Values estimated by a neural network for possibly hypothetical materials (not simulated directly):

amorphous Nb-doped HfO2 (13 cation % Nb); ML-r²SCAN+rVV10 (remark: a learned potential made the glass); mass density (ρ) 8.83 g/cm³